Estimates for ideal, clean interfaces

## cubic ZnSe(110) covered by tetragonal Ba2Nb5O9(001)
surrogate r2SCAN+rVV10 results
remark: this method failed a lab check: work of separation
work of separation: 0.8 J m⁻²

## monoclinic ZnV2O6(10-1) covered by body-centered cubic Nb(100)
surrogate r2SCAN+rVV10 results
remark: this method failed a lab check: work of separation
work of separation: 3.3 J m⁻²

## Si2N2O(110) (sinoite type)/Ba(110) interface
surrogate r2SCAN+rVV10 results
remark: this method failed its lab check
work of separation: 2.3 J m⁻²

## cubic LaMg2(100) covered by antifluorite Rh2P(100)
surrogate r2SCAN+rVV10 results
work of separation: 4 J m⁻²

## trigonal Ti2O(0001) covered by orthorhombic LaRh(010)
surrogate r2SCAN+rVV10 results
work of separation: 3 J m⁻²

## ε-ZnO2H2(001) covered by tetragonal SrO2(001)
surrogate r2SCAN+rVV10 results
work of separation: 0.7 J m⁻²

## Ta2O5(111) (B-type pentoxide type)/Ga(010) interface
surrogate r2SCAN+rVV10 results
remark: this method failed a lab check: a work of adhesion's change between two substrates
work of separation: 0.9 J m⁻²

## cubic LaPd3(100) covered by tetragonal BaNb4O6(001)
surrogate r2SCAN+rVV10 results
work of separation: 2.6 J m⁻²